Properties predicted by machine learning for real and hypothetical materials (not calculations)

Q: What does ML-r2SCAN+U give for orthorhombic AsP4O12 (Pbcn, #60)?
A: The valence band DOS mass is 12 m₀.

Task: estimate the ML-r2SCAN+rVV10 result for monoclinic SbNH3F6 (C2/c, #15).
Answer: valence band DOS mass 24 m₀

Task: estimate the ML-r²SCAN result for rhombohedral Ba2Cu2TeSO9 (R3m, #160).
Answer: valence band DOS mass 9 m₀

Q: What does ML-r²SCAN give for GdNpO5 (C2/c)?
A: The valence band DOS mass is 4 m₀.

Task: estimate the ML-r2SCAN+rVV10 result for FrTlAg2Cl4 (I222).
Answer: valence band DOS mass 1.2 m₀

Task: estimate the ML-r2SCAN+rVV10 result for triclinic C10H8MnN6O4As2 (P-1, #2).
Answer: valence band DOS mass 11 m₀

Task: estimate the ML-r²SCAN result for tetragonal SrLaF5 (P4/mmm, #123).
Answer: valence band DOS mass 6 m₀

Task: estimate the ML-r2SCAN+rVV10 result for GeC2N6H12F6 (C2).
Answer: valence band DOS mass 8 m₀